Inset: AsCoO$_4$; ML-estimated band gap = 2.3 eV. Inset: Ag$_{10}$IrO$_{10}$Tl$_2$; ML-estimated band gap = 0.8 eV. Inset: Br$_3$MoNd$_3$O$_6$; ML-estimated band gap = 3.2 eV. Inset: AuGa0.2In0.8Se2; ML-estimated band gap = 0.8 eV. Inset: Rb$_{2.91}$K$_{0.09}$BP$_2$; ML-estimated band gap = 2.2 eV. Inset: AlNaSe$_4$Sn; ML-estimated band gap = 2.7 eV. Inset: Pd0.2Co0.8Sb3; ML-estimated band gap = 0.13 eV. Inset: BeO$_{0.1}$Te$_{0.9}$; ML-estimated band gap = 2.3 eV. Inset: Co$_{0.83}$Sr$_{0.17}$O; ML-estimated band gap = 1.6 eV. Inset: Ba4Sr3CrW2O16; ML-estimated band gap = 3.2 eV. Inset: NaSi$_{0.03}$C$_{0.97}$NO; ML-estimated band gap = 5.3 eV. Inset: Mg$_3$Bi$_{1.56}$Sb$_{0.44}$; ML-estimated band gap = 0.26 eV. Inset: IrSi$_{2.4}$Ge$_{0.6}$As$_3$; ML-estimated band gap = 1.2 eV. Inset: Tl$_{0.2}$NaN$_{0.8}$O$_2$; ML-estimated band gap = 1.9 eV. Inset: Cs2Hg6Te7; ML-estimated band gap = 0.75 eV. Inset: Mn2OSe; ML-estimated band gap = 1.9 eV.